Estimates, from a fitted model

# ML-estimated highest phonon frequency [cm^-1]
Co5Ge3 | 328
EuO(NO3) | 1272
trigonal Tb2H2C (P-3m1) | 1195
CrMoAsO7 | 1029
K2NaMn(ON)6 | 1624
thallium indium chloride (Tl2In2Cl6) | 254
beryllium phosphide (Be3P2) | 677
Ba2CoWO5.97S0.03 | 817
Na2Ni(WS4)2 | 484
praseodymium gadolinium aluminum oxide (PrGdAl2O6) | 771
potassium barium chromium sulfide (K2BaCr2S8) | 497
Ag2TeSe3 | 220
monoclinic potassium thulium tungsten oxide (KTmW2O8) (P2/c) | 931
chromium gallium oxide (CrGaO2) | 659
LiBr0.9Cl0.1 | 202
cadmium calcium oxide (Cd0.37Ca0.63O) | 473
zirconium oxide (ZrO3) | 971
cubic intermetallic CuFe2 (Pa-3) | 296
S0.19Se0.81Zn | 299
cesium sodium lanthanum arsenide (Cs0.15Na1.85LaAs2) | 224
KFe0.8Sc0.2Si2O6 | 1102
intermetallic Yb0.8Pr0.2 | 121
LaScSiO5 | 982
Co2AsFSe4 (P21/m) | 408
cobalt silver fluoride (Co0.21Ag0.79F) | 345
VIO (Pmmn) | 588
Ca2CoNi2Te4O14 | 758
AuF (F-43m) | 367
Mg0.88Zn0.12As2O6 | 845
GaSb0.78Bi0.22 | 229
Mg3V4SO16 | 1143
monoclinic AsAuS4 (C2/c) | 461